Machine-learning estimates, not calculations

CoAl(111)/CuPN2(100) / ML-estimated r2SCAN+rVV10 (remark: this method failed a lab check: work of separation) / separation work: 3.39 J/m^2
Yb(111)/Zr(10-11) / ML-estimated r2SCAN+rVV10 / separation work: 2.08 J/m^2
TiN(001) on HfSi2(101) (C49 structure) / ML-estimated r2SCAN+rVV10 (remark: this method has passed no lab check, and failed one on pairs that react) / ideal work of separation (W_sep): 1.5 J/m^2
Hf(0001)/Hf3Te2(001) / ML-estimated r2SCAN+rVV10 / separation work: 1.66 J/m^2
Li(111)/BeS(110) / ML-estimated r2SCAN+rVV10 (remark: this method failed a lab check: work of separation) / separation work: 0.58 J/m^2
BeF2(10-11)/Mg2Sn(110) / ML-estimated r2SCAN+rVV10 / separation work: 0.82 J/m^2
HfSiS(001)/YGa2(11-20) / ML-estimated r2SCAN+rVV10 / separation work: 0.75 J/m^2
Pm-3m VIr3(111) on P63/mcm Ta5N6(0001) / ML-estimated r2SCAN+rVV10 / separation work: 3.64 J/m^2
C2/c Bi2Ti4O11(20-1) on P-3m1 Sm2O2S(0001) / ML-estimated r2SCAN+rVV10 / separation work: 0.92 J/m^2
TmTl(110)/NdHg(100) / ML-estimated r2SCAN+rVV10 / separation work: 1.93 J/m^2
Be(0001)/Ni3P(110) / ML-estimated r2SCAN+rVV10 / separation work: 3.2 J/m^2
Ni3C(01-12)/Fe(110) / ML-estimated r2SCAN+rVV10 / separation work: 4.22 J/m^2
Pd(001) on TiO2(001) (brookite structure) / ML-estimated r2SCAN+rVV10 (remark: this method failed a lab check: a work of adhesion's change between two substrates) / ideal work of separation (W_sep): 1.22 J/m^2
V3S(110)/VP(10-10) / ML-estimated r2SCAN+rVV10 / separation work: 2.94 J/m^2
I4/mcm Mo5Si3(101) on Fd-3m ZrW2(111) / ML-estimated r2SCAN+rVV10 / separation work: 5.54 J/m^2
Rh(001) on top of monazite-type LaPO4(001) / ML-estimated r2SCAN+rVV10 (remark: this method failed a lab check: a work of adhesion's change between two substrates) / ideal work of separation (W_sep): 1.02 J/m^2
VTc(111)/CuAl2(110) / ML-estimated r2SCAN+rVV10 / separation work: 4.51 J/m^2
Fm-3m LiH(100) on P4/nmm Bi2OS2(001) / ML-estimated r2SCAN+rVV10 / separation work: 0.35 J/m^2
Sc(0001) on top of rock salt-type HfC(110) / ML-estimated r2SCAN+rVV10 (remark: this method has passed no lab check, and failed one on pairs that react) / ideal work of separation (W_sep): 4.59 J/m^2
SrAg5(11-21)/Ta2N(10-10) / ML-estimated r2SCAN+rVV10 / separation work: 2.46 J/m^2
Ir(111)/cubic GaN(111)B / ML-estimated r2SCAN+rVV10 (remark: this method failed a lab check: work of separation) / separation work: 2.88 J/m^2
MgAl2C2(10-11)/Gd3NbO7(111) / ML-estimated r2SCAN+rVV10 / separation work: 1.86 J/m^2
tetragonal MoO2(100)/SnF4(001) / ML-estimated r2SCAN+rVV10 (remark: this method failed a lab check: work of separation) / separation work: 0.23 J/m^2
Fm-3m Pd(111) on R-3m Ba3P2O8(0001) / ML-estimated r2SCAN+rVV10 (remark: this method failed a lab check: work of separation) / separation work: 0.56 J/m^2